Properties predicted by machine learning for real and hypothetical materials.

ML-r2SCAN run on V₄Te₁₅Pd₃W (space group I4/m) finished: maximum plasma energy ħω_p = 2.09 eV